Approximate values: calculated results with some random noise added.

The entry for the vacancy-Li pair (V_Ga–Li_Zn) in InGaZnO4 (indium gallium zinc oxide) (P2/m, alloy in an ordered configuration) (remark: Li_Zn–v_Ga(-3) can rearrange into a lower defect; Li_Zn–v_Ga(-4) can rearrange into a lower defect; Li_Zn–v_Ga(-4) may not be converged; Li_Zn–v_Ga can rearrange into a lower defect) records the approximate hybrid DFT (HSE06) (-3/-4) level's depth below the conduction band minimum as about 0.2 eV.
[approximate DFT (r2SCAN)] The formation energy of a vacancy for Nb migration by the vacancy mechanism in Pt (Fm-3m, fcc, on Pt's site, paired with a vacancy of Pt) (remark: The lowest form has the vacancy as far from the guest as the definition allows, so they may repel, and be kept together only by the definition) is about 0.49 eV.
Note on the WS2/HgI2 vdW heterojunction (remark: this method failed a lab check: barrier for holes): valence band offset Ev(HgI2) − Ev(WS2) with approximate r²SCAN+rVV10 with HSE06 band edges is about -0.60 eV.
For the valence band offset Ev(BaSiO3) − Ev(BN) of the orthorhombic BaSiO3(001)/hexagonal BN(0001) heterojunction, approximate r²SCAN+rVV10 with HSE06 band edges yields 0.5 eV.
In the case of Co migration by the vacancy mechanism in Ir (Fm-3m, fcc, on Ir's site, paired with a vacancy of Ir), the formation energy of a vacancy from approximate DFT (r2SCAN) is about 1.97 eV.
Result for the vacancy-Mg pair (V_P–Mg_In) in zinc-blende InP, approximate hybrid DFT (HSE06) level, complex binding energy ((Mg_In-V_P)^•• from Mg_In′ + V_P^•••, energy released on pairing): about 0.8 eV.
Evaluating the complex binding energy ((Ti_Hf-N_i)^• from Ti_Hf^× + N_i^•, energy released on pairing) for the N-Ti pair (N_i–Ti_Hf) in monoclinic HfO2 (P21/c) (remark: Ti_Hf–N_i can rearrange into a lower defect; N_i can rearrange into a lower defect) with approximate DFT (r2SCAN) gives 0.79 eV.
The entry for diffusion of Cu-site Ti via Cu vacancies in fcc Cu records the approximate DFT (r2SCAN) formation energy of a vacancy as 1.6 eV.
Here the migration energy barrier along the [0 0 1] direction for interstitial Co (Co_i) diffusion in rutile SnO2 (q=+2, unpaired electrons: 3) is given by approximate DFT (r2SCAN) as about 0.23 eV.
The value we adopt for the approximate DFT (r2SCAN) energy barrier for three-dimensional migration of C migration by the interstitial mechanism in TiN (Fm-3m, rock-salt) is about 1.64 eV.
As for the In0.25Ga0.75N-on-GaN(0001) heterointerface, the valence band offset Ev(In0.25Ga0.75N) − Ev(GaN) with approximate hybrid DFT (HSE06) comes out at about 0.3 eV.
